BaAgAuGeS4 in C2 | ML-DD-r2SCANH with spin-orbit coupling | predicted bandgap energy: 1.83 eV
Ra4ScWReO12 in R3m | ML-HSE06 hybrid DFT | predicted bandgap energy: 3.24 eV
C10H9NS6Zn in P2/c | ML-HSE06 hybrid DFT | predicted bandgap energy: 3.04 eV
KRbHg2Sb6S18 in P2_12_12_1 | ML-HSE06 hybrid DFT | predicted bandgap energy: 2.44 eV
SrHg2F6 in P-31m | ML-HSE06 hybrid DFT | predicted bandgap energy: 4.06 eV
AgGa(SeO4)2 in I-43m | ML-HSE06 hybrid DFT | predicted bandgap energy: 3.61 eV
CaPbAl2SnTe4 in P1 | ML-HSE06 hybrid DFT | predicted bandgap energy: 1.33 eV
AgNb3O8 in Pnma | ML-HSE06 hybrid DFT | predicted bandgap energy: 3.30 eV
Cs4Li3Tl2Cu3S12 in P-1 | ML-HSE06 hybrid DFT | predicted bandgap energy: 1.52 eV
Hg3GeTe2F6 in P-3m1 | ML-HSE06 hybrid DFT | predicted bandgap energy: 3.59 eV
N8H6FKO3 in P2/c | ML-HSE06 hybrid DFT | predicted bandgap energy: 5.31 eV
KH2PO2 in C2/c | ML-HSE06 hybrid DFT | predicted bandgap energy: 6.89 eV
Ca3Nb4O13 in P2_13 | ML-HSE06 hybrid DFT | predicted bandgap energy: 5.25 eV
Ba2PdH4 in P2_1/c | ML-G0W0 with spin-orbit coupling | predicted bandgap energy: 2.42 eV
In3AsS3 in R3m | ML-HSE06 hybrid DFT | predicted bandgap energy: 1.35 eV
Ba7SnGa32O56 in C2 | ML-HSE06 hybrid DFT | predicted bandgap energy: 3.32 eV
Gd3BiO6 in I213 | ML-HSE06 hybrid DFT | predicted bandgap energy: 3.65 eV
Mn3Se2 in Aem2 | ML-HSE06 hybrid DFT | predicted bandgap energy: 1.35 eV
Li3BaHoO4 in P2_1/m | ML-HSE06 hybrid DFT (remark: 4f levels left out) | predicted bandgap energy: 5.02 eV
K3EuSc2O6 in P6_3/mcm | ML-HSE06 hybrid DFT | predicted bandgap energy: 3.51 eV
CsNb3O8 in P2_1/m | ML-HSE06 hybrid DFT | predicted bandgap energy: 4.64 eV
Mg3BN3 in P6_3/m | ML-HSE06 hybrid DFT | predicted bandgap energy: 3.13 eV
BiMgSiF9 in R3c | ML-HSE06 hybrid DFT | predicted bandgap energy: 7.29 eV
Na2Hf3As6CO24 in R-3c | ML-HSE06 hybrid DFT | predicted bandgap energy: 5.89 eV
CuFe2Se3 in Pnma | ML-HSE06 hybrid DFT | predicted bandgap energy: 1.50 eV
SrZn in Cmcm | ML-HSE06 hybrid DFT | predicted bandgap energy: 0.00 eV
RbNa2P in Fm-3m | ML-HSE06 hybrid DFT | predicted bandgap energy: 1.63 eV
CsKPbS2 in C2/m | ML-HSE06 hybrid DFT | predicted bandgap energy: 2.32 eV
Mn6InCu3Se6F9 in Cc | ML-HSE06 hybrid DFT | predicted bandgap energy: 0.33 eV
Mn13Se31 in P-6 | ML-HSE06 hybrid DFT | predicted bandgap energy: 0.00 eV
CaI2 in Ibam | ML-HSE06+D3 | predicted bandgap energy: 4.64 eV
Pt2SeS in P-4m2 | ML-GW (G0W0@HSE06) | predicted bandgap energy: 1.39 eV